Estimates, from a fitted model

ML-estimated Debye temperature θ_D [K]:
TaPb0.8In0.2Te2 140
RbV2Sb2 180
Mo0.9P0.1 400
FeRhSe2 230
FeAuBi3 130
Nd2Te3O9 290
K6Pb6S2O15 200
NbCoSi 560
EuFe2Se2O 230
Ge2Ru2Te 290
Ce2Pd1.5Mg1.5 200
YbDy2SnMn24Ir 360
Rb8CeO6 220
Ag2HgCl4 110
HfPt2Pb 160
Pr0.9Nd0.1Pt3Si 260
BaMn13 360
InCuGa3 260
Sr21Mg4Bi18 170
Ta0.9Re0.1 270
Ni4Ge12As 340
STaTe 180
TaP2Ir2 300
Ta0.818Ce0.017Y0.017B2 650